{"compound": "ordered Hf₀.₅ZrTi₀.₅Nb₃", "space_group": "Cmcm, no. 63", "method": "ML-r2SCAN", "shear modulus [GPa]": 28}
{"compound": "Ta₂NbAs₃Pd₂Rh", "space_group": "P6̄m2, no. 187", "method": "ML-r²SCAN+rVV10", "shear modulus [GPa]": 64}
{"compound": "InMgVO₅", "space_group": "P2₁/c, no. 14", "method": "ML-r²SCAN+U", "shear modulus [GPa]": 46}
{"compound": "CsY₄AlSe₈", "space_group": "Pca2₁, no. 29", "method": "ML-r²SCAN+rVV10", "shear modulus [GPa]": 21}
{"compound": "Sc₂Ta₂GeC₂", "space_group": "P4₃32, no. 212", "method": "ML-r2SCAN", "shear modulus [GPa]": 102}
{"compound": "ZrY2Pt9", "space_group": "R-3m", "method": "ML-r2SCAN", "shear modulus [GPa]": 76}
{"compound": "Pd3CrO6", "space_group": "Cmmm", "method": "ML-r2SCAN", "shear modulus [GPa]": 68}
{"compound": "ordered Cs₁.₅Na₁.₅ScV₂O₆", "space_group": "C2/m, no. 12", "method": "ML-r2SCAN", "shear modulus [GPa]": 43}